These notes report only estimates from a machine-learned model of what the named methods would give, not calculations or measurements. Some random noise has been added.

Within surrogate r2SCAN+rVV10, the relaxed separation energy per unit area for Pt(001) in contact with fluorite-type SrF2(111) across an interface containing O impurities at 2.6e14 cm⁻² (remark: this method failed a lab check: a work of adhesion's change between two substrates) comes to 0.6 J/m².
In the surrogate r2SCAN+rVV10 description of TiN(001) in contact with Si2N2O(110) (sinoite structure) across an interface containing S at an areal density of 7.1 nm^-2 (remark: this method failed its lab check), the relaxed separation work is 0.6 J/m².
This section concerns PdCoO2(01-12) (delafossite structure) coated with Ag(001), with N impurities at 8.1e14 cm⁻² at the boundary (remark: this method has passed no lab check, and failed one on pairs that react), whose film-substrate work of separation (including relaxation, with the impurity remaining on the surface where it is more stable) in surrogate r2SCAN+rVV10 is about 0.4 J/m².
Within the surrogate r2SCAN+rVV10 approximation, the relaxed interfacial work of separation for Cr(110)/Si3N4(10-10) (β-silicon nitride structure) with B impurities at 5.4e14 cm⁻² between film and substrate (remark: this method failed its lab check) takes the value about 2.5 J/m².
Q: What is the surrogate r2SCAN relaxed separation work (lower of the values for leaving the impurity on the film or on the substrate) for the Fe(110)-on-delafossite-type PdCoO2(01-12) interface carrying 3.5 atoms of Cl per square nanometre (remark: not checked against measurements)? A: 0.6 J/m2.
Method: surrogate r2SCAN+rVV10; property: work of separation (relaxed separated slabs minus the joined interface, per unit area, with the impurity on its preferred side); structure: Al3Sc(111)/C49-type TiSi2(111) with 8.7 atoms of N per square nanometre between film and substrate (remark: this method has passed no lab check, and failed one on pairs that react); value: 1.37 J/m².
For the Nb(110)/BaO-ended cubic perovskite-type BaTiO3(001) boundary decorated with 8.4e14 atoms/cm² of S (remark: not checked against measurements), the work of separation (relaxed, with the impurity staying on whichever surface gives the lower energy) expected from surrogate r2SCAN is 0.5 J/m2.
[surrogate r2SCAN] The relaxed separation work for Au(111) on wolframite-type MgWO4(010) with S impurities at 1.4e15 cm⁻² where the two meet (remark: not checked against measurements) is 0.05 J/m2.
Entry for Co(0001) deposited over an amount of B equivalent to 2/3 ML on ζ-Fe2N-type Mo2C(101) (remark: not checked against measurements): surrogate r2SCAN relaxed separation work (lower of the values for leaving the impurity on the film or on the substrate) = 4.48 J/m².
For Ru(0001) on B-ended HfB2(0001) (aluminium diboride structure) with N at a coverage of 0.11 ML trapped beneath the film (remark: this method has passed no lab check, and failed one on pairs that react), the surrogate r2SCAN+rVV10 work of adhesion (energy per area to part the interface into relaxed surfaces, leaving the impurity where the energy is lower) is 4.6 J/m2.
Next is the Mg(0001)/ζ-Fe2N-type Mo2C(111) stack with 1.3e15 C atoms per square centimetre between the layers (remark: not checked against measurements), where surrogate r2SCAN puts the work of separation (relaxed, with the impurity staying on whichever surface gives the lower energy) at 2.3 J/m².
For Cd(0001) on B-ended aluminium diboride-type NbB2(0001) with 12.0 Cl atoms per square nanometre between them (remark: not checked against measurements), we find the surrogate r2SCAN relaxed separation energy per unit area to be about 0.0 J/m².
